Q: What does ML-r2SCAN give for ordered Sr$_{0.5}$Ca$_{0.5}$AlGeN$_3$ [P1]?
A: The refraction index is 2.18.

Task: estimate the ML-r2SCAN result for MgSiS [P2$_1$/c].
Answer: refraction index 2.66

Task: estimate the ML-HSE06, on the structure from r²SCAN+U, of the electrons alone, at long wavelengths result for PbZr$_2$GeO$_8$ [I$\bar{4}$2m].
Answer: refraction index 2.20

Q: What does ML-r2SCAN give for LiBa$_2$ReO$_6$ [Fm$\bar{3}$m]?
A: The refraction index is 2.11.

Q: What does ML-r²SCAN, of the electrons alone, at long wavelengths give for YAl(GaO$_3$)$_2$ [C2]?
A: The refraction index is 1.91.

Task: estimate the ML-r²SCAN+U and HSE06 result for LuV2CrP3WO18 [C2/m].
Answer: refraction index 1.99

Task: estimate the ML-HSE06 result for Cs$_2$HfF$_6$ [Fm$\bar{3}$m].
Answer: refraction index 1.425

Q: What does ML-HSE06 give for Sr$_3$As$_2$O$_8$ [R$\bar{3}$m]?
A: The refraction index is 1.75.

Task: estimate the ML-r2SCAN result for BaGa$_2$TeO$_6$ [C2/c].
Answer: refraction index 1.89

Q: What does ML-r²SCAN and r²SCAN+rVV10 give for AlCr$_3$Co$_2$Se$_8$ [F$\bar{4}$3m]?
A: The refraction index is 3.42.

Task: estimate the ML-r²SCAN, of the electrons alone, at long wavelengths result for Rb$_3$TaNb$_2$O$_6$F$_6$ [Pc].
Answer: refraction index 1.81

Q: What does ML-HSE06 give for AgGeSbSe$_3$ [P2$_1$/c]?
A: The refraction index is 3.55.

Task: estimate the ML-HSE06 result for K2CaNb6Br18 [R-3].
Answer: refraction index 2.20

Task: estimate the ML-r2SCAN result for ferroelectric CsH$_2$PO$_4$.
Answer: refraction index 1.519

Task: estimate the ML-HSE06 result for Sr$_3$MgNb$_2$O$_9$ [P$\bar{3}$m1].
Answer: refraction index 2.01

Task: estimate the ML-HSE06 result for V2Cd3SiPt2O11 [P-42m].
Answer: refraction index 2.21

Task: estimate the ML-r2SCAN result for ordered CaHf$_{0.5}$Ti$_{0.5}$GeO$_5$ [P$\bar{1}$].
Answer: refraction index 1.97

Task: estimate the ML-HSE06 result for CaMg2P2 [P-3m1].
Answer: refraction index 2.63

Task: estimate the ML-r²SCANh, of the electrons alone, at long wavelengths result for WSiO$_4$ [P2$_1$/c].
Answer: refraction index 2.26

Task: estimate the ML-HSE06, on the structure from r²SCAN+U, of the electrons alone, at long wavelengths result for Ca$_4$CrV$_3$O$_{12}$ [P$\bar{1}$].
Answer: refraction index 2.50

Task: estimate the ML-r²SCAN+U and HSE06 result for Li$_2$HgP$_4$W$_4$O$_{21}$ [P$\bar{1}$].
Answer: refraction index 1.90

Task: estimate the ML-r2SCAN result for K$_2$BaTa$_2$O$_7$ [I4/mmm].
Answer: refraction index 2.00

Task: estimate the ML-r²SCAN and r²SCAN+rVV10 result for SrCaAuSb [F$\bar{4}$3m].
Answer: refraction index 4.96

Task: estimate the ML-r²SCAN+U+rVV10 and HSE06 result for Sr$_2$FeO$_3$Cl [P4/nmm].
Answer: refraction index 1.97